# ML estimates for real and hypothetical materials

Calculations on Bi(0001) in contact with PbF2(110) with ML-r²SCAN+rVV10 (remark: this method failed a lab check) yield a work of separation of 0.23 J/m². Calculations on Cr(110) in contact with RhSi(001) with ML-r²SCAN+rVV10 (remark: this method failed a lab check) yield a work of separation of 3.82 J/m². Calculations on CuZn(110) on Zr-ended ZrB2(0001) (aluminium diboride structure) with ML-r²SCAN+rVV10 (remark: this method failed a lab check) yield a work of separation of 3.87 J/m². With ML-r²SCAN+rVV10, we obtain for Sb(0001) in contact with V-terminated V2AlC(0001) (remark: this method failed a lab check) a work of separation of 2.06 J/m².